Calculated results with some random noise added

approximate DFT-HSE06 gives the complex formed by an interstitial O atom and substitutional B in diamond cubic Si in Fd3̄m, No. 227 a complex binding energy for E_F at midgap (isolated defects minus complex) of 0.41 eV.
approximate DFT-HSE06 predicts that the complex formed by La at the Zr position and Al at the Zr position in ZrHfO₄ in Pc, No. 7 (an ordered alloy) has a complex binding energy for E_F at midgap (isolated defects minus complex) of 0.1 eV.
approximate DFT-HSE06 predicts that the complex formed by S at the N position and Ge at the Ga position in wurtzite GaN in P6₃mc, No. 186 (remark: at or just beyond a band edge in HSE06) has an E(2+/0) - E_VBM of 3.55 eV.
approximate DFT-HSE06 gives the complex formed by Sc at the Hf position and Sc at the Hf position in monoclinic HfO₂ in P2₁/c, No. 14 a complex binding energy for neutral defects (isolated defects minus complex) of 1.63 eV.
approximate DFT-r2SCAN predicts that diffusion of interstitial Hf in 3C-SiC (q=+4) has a 3D migration energy barrier E_m of 2.67 eV.
approximate DFT-HSE06 predicts that the complex formed by a native O interstitial and C at the Al position in sapphire (Al₂O₃) (remark: some electrons of C_Al–O_i(-5) may be the host's own; C_Al–O_i(-5) may not be converged; the host may rearrange around C_Al(-3)) has a complex binding energy for C_Al³⁻ + Oᵢ²⁻ ⇌ (C_Al–Oᵢ)⁵⁻ (isolated defects minus complex) of -0.27 eV.
approximate DFT-HSE06 gives the complex formed by W at the In position and C at the O position in bixbyite In₂O₃ in Ia3̄, No. 206 (remark: C_O–W_In(+7) has rearranged away from the named sites; the host may rearrange around C_O–W_In(+7); C_O–W_In(+7) may not be converged; C_O–W_In(+6) has rearranged away from the named sites; the host may rearrange around C_O–W_In(+6); C_O–W_In(+6) may not be converged; a level of C_O–W_In may be missing) an E(7+/6+) - E_VBM of 1.03 eV.
approximate DFT-HSE06 predicts that the complex formed by an interstitial F atom and C at the O position in quartz (SiO₂) in P3₂21, No. 154 (remark: C_O–F_i can rearrange into a lower defect; F_i can rearrange into a lower defect) has a complex binding energy for C_O⁰ + Fᵢ⁰ ⇌ (C_O–Fᵢ)⁰ (isolated defects minus complex) of 4.48 eV.
approximate DFT-HSE06 gives the complex formed by Nb at the Zr position and Ca at the Zr position in monoclinic ZrO₂ in P2₁/c, No. 14 an E(−/2−) - E_VBM of 4.33 eV.
approximate DFT-r2SCAN gives diffusion of Ga-site Zr via Ga vacancies in β-Ga₂O₃ (q=-2) (remark: r2SCAN's barrier changed by -0.36 eV from the smaller supercell to the larger, so it may not be converged in the cell's size) a ΔE_m ([0 1 0] direction) of 1.67 eV.
approximate DFT-r2SCAN gives diffusion of interstitial Cu in rutile GeO₂ (q=+2, unpaired electrons: 1) a ΔE_m ([0 0 1] direction) of 0.04 eV.